Surrogate-model predictions

| Compound | Functional | Remark | Work of separation [J m⁻²] |
|---|---|---|---|
| P63/mmc Ho(10-11) on P-6m2 WC(10-11) | ML-predicted r2SCAN+rVV10 | - | 3.7 |
| Al(001) deposited on YF3(111) | ML-predicted r2SCAN+rVV10 | this method failed a lab check: a work of adhesion's change between two substrates | 0.4 |
| HfH2(101) [I4/mmm]/Co2AlSi2(11-20) [P-3m1] | ML-predicted r2SCAN+rVV10 | - | 2.5 |
| Imm2 Cu2GeTe3(101) on Cmcm Hf3AlN(001) | ML-predicted r2SCAN+rVV10 | - | 2.2 |
| ThCl4(001) [I4_1/amd]/Ba2SnO4(001) [I4/mmm] | ML-predicted r2SCAN+rVV10 | - | 0.8 |
| Ba3SnO(110) [Pm-3m]/CrB4(100) [Pnnm] | ML-predicted r2SCAN+rVV10 | - | 1.8 |
| Cu(111) deposited on brookite-type TiO2(001) | ML-predicted r2SCAN+rVV10 | this method failed a lab check: a work of adhesion's change between two substrates | 1.1 |
| CuZn(110) deposited on VC(001) | ML-predicted r2SCAN+rVV10 | this method has passed no lab check, and failed one on pairs that react | 2.1 |
| Ga(111) [Cmce]/CoAl(110) [Pm-3m] | ML-predicted r2SCAN+rVV10 | - | 3 |
| Cr(110) [Im-3m]/Zr3Te(110) [I-4] | ML-predicted r2SCAN+rVV10 | - | 3.6 |
| Pm-3m ScPt(110) on F-43m HoNiSb(110) | ML-predicted r2SCAN+rVV10 | this method failed a lab check: work of separation | 2.4 |
| R-3m KErS2(0001) on R-3m CsICl2(10-11) | ML-predicted r2SCAN+rVV10 | - | 0.5 |
| CuAu(101) on Ti-ended Ti5Si3(0001) (Mn5Si3 structure) | ML-predicted r2SCAN+rVV10 | this method has passed no lab check, and failed one on pairs that react | 3.4 |
| SnO2(101) [P4_2/mnm]/ZnO(0001)B [P6_3mc] | ML-predicted r2SCAN+rVV10 | - | 2.1 |
| MoSi2(001) [I4/mmm]/YSb(100) [Fm-3m] | ML-predicted r2SCAN+rVV10 | - | 1.5 |
| Pt3Te4(0001) [R-3m]/HfTe2(0001) [P-3m1] | ML-predicted r2SCAN+rVV10 | - | 0.4 |
| I4/mcm Hf2Ge(101) on P21212 Pd7Se4(010) | ML-predicted r2SCAN+rVV10 | - | 3.7 |
| LaPb3(111) [Pm-3m]/Nb2Se(100) [C2/m] | ML-predicted r2SCAN+rVV10 | - | 1.4 |
| NbC(100) [Fm-3m]/HgPo(100) [Fm-3m] | ML-predicted r2SCAN+rVV10 | - | 1.3 |
| Al5C3N(0001) [P6_3/mmc]/CaMg2As2(0001) [P-3m1] | ML-predicted r2SCAN+rVV10 | - | 0.7 |
| Lu(10-10) [P6_3/mmc]/WC(10-10) [P-6m2] | ML-predicted r2SCAN+rVV10 | - | 4.4 |
| ThSe(100) [Fm-3m]/BAs(110) [F-43m] | ML-predicted r2SCAN+rVV10 | this method failed a lab check: work of separation | 1.6 |
| Fm-3m CoSi2(110) on P-3m1 La2O2S(01-11) | ML-predicted r2SCAN+rVV10 | this method failed a lab check: work of separation | 1.1 |
| Ni3S2(01-12) [R32]/WB(001) [I4_1/amd] | ML-predicted r2SCAN+rVV10 | - | 3.6 |
| HfN(100) [Fm-3m]/Mg(10-10) [P6_3/mmc] | ML-predicted r2SCAN+rVV10 | - | 1.5 |
| Nd(0001) [P6_3/mmc]/RhTe(10-10) [P6_3/mmc] | ML-predicted r2SCAN+rVV10 | - | 2.6 |
| SrHfO3(001) [Pnma]/CuAlS2(101) [I-42d] | ML-predicted r2SCAN+rVV10 | - | 1.6 |
| Pt2B(0001) [P6_3/mmc]/Tl(10-11) [P6_3/mmc] | ML-predicted r2SCAN+rVV10 | - | 2.4 |
| Cu3Au(100) [Pm-3m]/MoSi2(110) [I4/mmm] | ML-predicted r2SCAN+rVV10 | - | 3.5 |
| ScNiSb(110) [F-43m]/Ca2Si(011) [Pnma] | ML-predicted r2SCAN+rVV10 | - | 1.5 |
| Im-3m Ta(100) on P42/mnm NiF2(101) | ML-predicted r2SCAN+rVV10 | this method failed a lab check: work of separation | 1.6 |
| P63/mmc Nb2AlC(0001) on Fd-3m LaRu2(110) | ML-predicted r2SCAN+rVV10 | - | 4.5 |